None of the values below was calculated or measured; each is a machine-learned estimate of what the named method would yield. Some random noise has been added.

Question: For Cu on Si's site next to Ru on Ge's site in zinc-blende SiGe (F-43m, an ordered alloy), what is the binding energy (energy cost of separating the pair) for neutral defects in ML-estimated HSE06? Answer: about 0.5 eV.
Using ML-estimated HSE06, we find that the binding energy (positive if they attract) (between neutral defects) for a defect pair of La at a substitutional site and interstitial Ni (La_Si–Niᵢ) in Si is 2.1 eV.
If you need the work of adhesion (energy per area to part the interface into relaxed surfaces, leaving the impurity where the energy is lower) for the Os(0001)/Ga2O3(100) (β-gallia type) boundary decorated with chromium at 0.56 monolayer coverage (remark: not checked against measurements), ML-estimated r2SCAN gives 2.1 J m-2.
Result for Ag(111) bonded to wolframite-structured InTaO4(010) with 0.45 ML of oxygen in between (remark: this method failed a lab check: a work of adhesion's change between two substrates), ML-estimated r2SCAN+rVV10 level, relaxed interfacial work of separation: 1.2 J m-2.
